Estimated by a model fitted to DFT

| formula | theory | remark | work of separation [J/m²] |
|---|---|---|---|
| P63mc Ru7B3(11-20) on F-43m ErAuSn(110) | ML-predicted r2SCAN+rVV10 | this method failed a lab check: work of separation | 3.46 |